Surrogate-model predictions

Formula	Space group	System	Method	Remark	Result
β-Ga2O3	C2/m	Cu on Ga's site next to Ti on Ga's site	estimated hybrid DFT (HSE06)	shallow levels aren't counted	(2+/1+) charge transition level above the VBM 0.21 eV
h-BN	P63/mmc	F on N's site next to Se on N's site	ML-estimated hybrid DFT (HSE06)	shallow levels aren't counted	(0/1-) charge transition level above the VBM 4.29 eV
HfO2	P21/c	Si migration by the vacancy mechanism, monoclinic, on O's site, paired with a vacancy of O, charge 0	ML-DFT (r2SCAN)	-	migration barrier 2.9 eV
β-Si3N4	-	complex of a Ga dopant on a Si site and a Cd dopant on a Si site	ML-estimated hybrid DFT (HSE06)	-	association energy for neutral defects (isolated defects minus complex) 0.42 eV
ordered Hf0.5Zr0.5O2	Pc	complex of a N dopant on an O site and a Be dopant on a Zr site, atomically ordered alloy	estimated hybrid DFT (HSE06)	-	association energy for Be_{Zr}[2-] + N_{O}[3+] → (Be_{Zr}–N_{O})[1+] (isolated defects minus complex) 3 eV
CaF2	Fm-3m	Au migration by the interstitial mechanism, fluorite-type, charge +1	surrogate DFT (r2SCAN)	-	migration barrier 1.34 eV
diamond (C)	-	complex of Co at an interstitial site and substitutional Te	ML-predicted hybrid DFT (HSE06)	-	association energy for Te_{C}[0] + Co_{i}[1-] → (Te_{C}–Co_{i})[1-] (isolated defects minus complex) 2.11 eV
zinc-blende CdTe	-	complex of Fe at an interstitial site and a N dopant on a Te site	estimated hybrid DFT (HSE06)	-	association energy for Fermi level in the middle of the gap (isolated defects minus complex) 0.71 eV
GaSb-I	-	complex of an Y dopant on a Ga site and a Be dopant on a Ga site	ML-hybrid DFT (HSE06)	-	association energy for Fermi level at the valence band maximum (isolated defects minus complex) 0.12 eV
rutile SnO2	P42/mnm	Ti on Sn's site next to interstitial Mn	ML-estimated hybrid DFT (HSE06)	shallow levels aren't counted	(4+/3+) charge transition level above the VBM 0.56 eV
wurtzite AlN	-	complex of an Y dopant on an Al site and a Ga dopant on a N site	estimated hybrid DFT (HSE06)	shallow levels aren't counted	(1+/0) charge transition level above the VBM 2.49 eV
zinc-blende ZnS	-	complex of Mn at an interstitial site and a Zn antisite on the S site	ML-predicted hybrid DFT (HSE06)	shallow levels aren't counted	(4+/3+) charge transition level below the CBM 3.13 eV
corundum (Al2O3)	-	complex of a Ge dopant on an Al site and a Cl dopant on an O site	estimated hybrid DFT (HSE06)	-	association energy for Cl_{O}[1+] + Ge_{Al}[1-] → (Cl_{O}–Ge_{Al})[0] (isolated defects minus complex) 1.02 eV
HfSiO4	I41/amd	C on O's site next to W on Si's site	ML-estimated hybrid DFT (HSE06)	shallow levels aren't counted	(6+/4+) charge transition level above the VBM 1.62 eV
beta-SiC	-	complex of a Fe dopant on a C site and an Al dopant on a C site	estimated hybrid DFT (HSE06)	-	association energy for Al_{C}[1+] + Fe_{C}[2+] → (Al_{C}–Fe_{C})[3+] (isolated defects minus complex) 0.23 eV
zinc-blende GaAs	F-43m	complex of Mn at an interstitial site and a Ga antisite on the As site	surrogate hybrid DFT (HSE06)	shallow levels aren't counted	(0/1-) charge transition level above the VBM 0.94 eV
low quartz (SiO2)	-	complex of Cu at an interstitial site and an As dopant on an O site	estimated hybrid DFT (HSE06)	shallow levels aren't counted	(1+/0) charge transition level below the CBM 4.67 eV
GaN	P63mc	diffusion of interstitial Cd, wurtzite, charge state 0	ML-predicted DFT (r2SCAN)	-	migration barrier 0.88 eV
monoclinic ZrO2	-	complex of a Zr interstitial and a Si dopant on a Zr site	ML-hybrid DFT (HSE06)	-	association energy for Fermi level in the middle of the gap (isolated defects minus complex) 1.6 eV
hexagonal La2O3	-	complex of a Ta dopant on a La site and a C dopant on a La site	ML-estimated hybrid DFT (HSE06)	-	association energy for C_{La}[3+] + Ta_{La}[2+] → (C_{La}–Ta_{La})[5+] (isolated defects minus complex) 0.28 eV
diamond cubic Si	-	complex of substitutional Pd and substitutional B	estimated hybrid DFT (HSE06)	shallow levels aren't counted	(0/1-) charge transition level above the VBM 0.7 eV
YOF	R-3m	diffusion of interstitial Na, rhombohedral, charge state +1	estimated DFT (r2SCAN)	-	migration barrier 1.95 eV
SnO	P4/nmm	Co migration by the interstitial mechanism, tetragonal, charge +2	estimated hybrid DFT (HSE06)	-	migration barrier 0.62 eV
zinc-blende Si0.5Ge0.5	F-43m	complex of Mn at an interstitial site and the Ge vacancy, atomically ordered alloy	surrogate hybrid DFT (HSE06)	-	association energy for V_{Ge}[0] + Mn_{i}[1+] → (V_{Ge}–Mn_{i})[1+] (isolated defects minus complex) 2.25 eV